Machine-learning estimates, not calculations

Calculations on In (101) on Sn-terminated CaSnO3 (010) with ML-r²SCAN+rVV10 (remark: this method failed a lab check: a work of adhesion's change between two substrates) yield a work of separation of 1.13 J/m².
With ML-r²SCAN+rVV10, we obtain for R-3m KLaS2(10-14) on I4/mmm Ba2ZrO4(001) a work of separation of 1.12 J/m².
Calculations on P21/m Ta2Se3 (10-1)/I41/a AgTcO4 (101) with ML-r²SCAN+rVV10 (remark: this method failed a lab check: work of separation) yield a work of separation of 0.64 J/m².
With ML-r²SCAN+rVV10, we obtain for Fd-3m YIr2 (111)/P4/mmm CoPt (101) a work of separation of 3.74 J/m².
With ML-r²SCAN+rVV10, we obtain for Fm-3m Rh (111)/R-3m KSmS2 (0001) (remark: this method failed a lab check: work of separation) a work of separation of 0.42 J/m².
Calculations on Pnnm CuSe2 (010)/P63/mmc K3Sb (10-11) with ML-r²SCAN+rVV10 (remark: this method failed a lab check: work of separation) yield a work of separation of 0.75 J/m².
Calculations on P4/mmm FePt (100)/P63/mmc MoTe2 (0001) with ML-r²SCAN+rVV10 (remark: this method failed a lab check: work of separation) yield a work of separation of 1.27 J/m².
Calculations on P4/mmm TiAlN2 (001) [rock salt (100)]/F-43m InP (110) with ML-r²SCAN+rVV10 (remark: this method failed a lab check: work of separation) yield a work of separation of 1.29 J/m².
Calculations on Pm-3m CsCl (110)/P63/mmc YCuO2 (11-22) with ML-r²SCAN+rVV10 yield a work of separation of 0.76 J/m².
Calculations on Fm-3m Li2Te (110)/Pm-3m KHgF3 (110) with ML-r²SCAN+rVV10 yield a work of separation of 1.57 J/m².
With ML-r²SCAN+rVV10, we obtain for Pm-3m SrMg (100)/Immm Nb3B4 (001) a work of separation of 2.54 J/m².
Calculations on Fm-3m Rh (111)/P-3m1 Ti2O (01-11) with ML-r²SCAN+rVV10 yield a work of separation of 5.12 J/m².